Estimates for ideal, clean interfaces

Compound, Method, Remark, Ideal work of separation (W_sep) [J m⁻²]
orthorhombic NiGe(001)/monoclinic InTaO4(010), surrogate r2SCAN+rVV10, this method failed a lab check: work of separation, 1.19
I4/mmm WSi2(101) on P63/mmc Sc2O2S(0001), surrogate r2SCAN+rVV10, this method failed a lab check: work of separation, 0.85
hexagonal Nd(0001)/SiO2(101) (I-42d), surrogate r2SCAN+rVV10, this method failed a lab check: work of separation, 2.67
rutile RuO2(101)/tetragonal Ir3Si(101), surrogate r2SCAN+rVV10, -, 2.81
C2/m TaAs2(20-1) on P63/mmc ZrNi3(10-10), surrogate r2SCAN+rVV10, -, 3.48
cubic Ta3Al2C(110)/perovskite Ti3AlC(110), surrogate r2SCAN+rVV10, -, 4.5
tetragonal BaAu2O4(112)/hexagonal CdSe(10-10), surrogate r2SCAN+rVV10, -, 1.62
Pm-3m YPt3(110) on P4/nmm Bi2OS2(001), surrogate r2SCAN+rVV10, this method failed a lab check: work of separation, 1.84
hexagonal Ru(10-10)/B2 ErMg(111), surrogate r2SCAN+rVV10, -, 3.99
cubic TmAu(100)/CaFe2O4-type SrY2O4(001), surrogate r2SCAN+rVV10, this method failed a lab check: work of separation, 1.81
cubic PtAl(100)/orthorhombic ZrPtGe(001), surrogate r2SCAN+rVV10, -, 2.75
Pm-3m ThRh3(100) on R-3m LiCoO2(10-14), surrogate r2SCAN+rVV10, this method failed a lab check: work of separation, 2.41
tetragonal MnGa(001)/orthorhombic ZrSi(010), surrogate r2SCAN+rVV10, -, 3.21
cubic MgAg(110)/monoclinic ZrTe3(001), surrogate r2SCAN+rVV10, -, 0.96
cubic LuMg(100)/pyrochlore Gd2Ti2O7(100), surrogate r2SCAN+rVV10, this method failed a lab check: work of separation, 2.53
trigonal SiTe2(0001)/β′-TaRu(110), surrogate r2SCAN+rVV10, -, 2.79